A fitted model's guesses for real and hypothetical materials.

ML-r2SCAN+rVV10 run on Mg(0001) on TiSi(001) (FeB structure) (remark: this method failed a lab check) finished: interfacial cleavage energy = 1.70 J/m^2
ML-r2SCAN+rVV10 run on Na (110)/rutile-structured TiO2 (101) interface (remark: this method failed a lab check) finished: interfacial cleavage energy = 1.19 J/m^2
ML-r2SCAN+rVV10 run on Sb(0001) on Ta3N5(011) (pseudobrookite structure) (remark: this method failed a lab check) finished: interfacial cleavage energy = 0.43 J/m^2
ML-r2SCAN+rVV10 run on Pb (001)/N-terminated Ti3AlN (001) interface (remark: this method failed a lab check) finished: interfacial cleavage energy = 1.21 J/m^2
ML-r2SCAN+rVV10 run on Pb (111)/MoN-terminated MoN (11−20) interface (remark: this method failed a lab check) finished: interfacial cleavage energy = 1.70 J/m^2
ML-r2SCAN+rVV10 run on In (101)/WSi2 (110) interface (remark: this method failed a lab check) finished: interfacial cleavage energy = 1.82 J/m^2
ML-r2SCAN+rVV10 run on Pt3Sn (111)/baddeleyite-structured HfO2 (111) interface (remark: this method failed a lab check) finished: interfacial cleavage energy = 1.00 J/m^2
ML-r2SCAN+rVV10 run on NiAl (110)/YAlO3 (001) interface (remark: this method failed a lab check) finished: interfacial cleavage energy = 1.48 J/m^2